formula, space group, system, theory, remark, result
tetragonal YFeBN, P4/nmm, (1 1 0) slab, ML-RPBE, -, adsorption energy of CO by RPBE -1.6 eV
amorphous Fe50Ni30P12C8, -, -, ML-r²SCAN, a learned potential made the glass, density 7.5 g/cm³
Ag(001) on VN(110) (rock salt type), -, -, ML-r2SCAN+rVV10, this method failed a lab check, work of separation 1.9 J/m²
tetragonal GdMn4Be8, I4/mmm, (1 0 1) slab, ML-r²SCAN, -, work function 3.9 eV
"a-S-Te-As (26 at.% Te and 3 at.% As, balance S)", -, -, ML-r2SCAN with HSE06's shift, a learned potential made the glass; this method failed a lab check, estimated Tauc gap 1.2 eV
triclinic BaAgF6, P-1, "neutral barium vacancy, in the barium-rich limit", ML-r²SCAN, -, formation energy 13.5 eV
rhombohedral Bi6TeO12, R-3, hafnium-for-oxygen substitution, ML-HSE06, further charges may be stable, transition level above valence band (+1/0) 2.4 eV
Sc9Ta4Nb3Co16, P4mm, -, ML-r²SCAN, -, plasma frequency 3.1 eV
cubic Fr2S, Fm-3m, interstitial hydrogen, ML-HSE06, further charges may be stable, transition level above valence band (+1/0) 1.8 eV
rhombohedral Cu3ZnS8, R-3, -, ML-r²SCAN, -, formation energy -0.3 eV per atom
trigonal La2PdSiO6, P-31m, -, ML-r²SCAN, without LO-TO splitting, highest zone-center phonon 775 cm⁻¹
cubic Ca2YbSbO6, Fm-3m, absolute temperature 300 K, ML-r²SCAN, -, isotopically pure lattice thermal conductivity 4 W/(m K)